Calculated results with some random noise added

approximate DFT (r2SCAN) gives As$_{i}$ migration in rhombohedral lanthanum aluminate (q=-1) (remark: r2SCAN's barrier changed by -0.35 eV from the smaller supercell to the larger, so it may not be converged in the cell's size) an E$_{mig}$ for 3D diffusion of 1.02 eV.